Surrogate-model predictions (not simulated directly):

## Rb2Li5B7O14 (space group Pm-3n)
ML-DFT-r2SCAN results
low-frequency dielectric constant: 5.65

## ScSCl (space group Pmmn)
ML-r²SCAN+D4 results
low-frequency dielectric constant: 12.0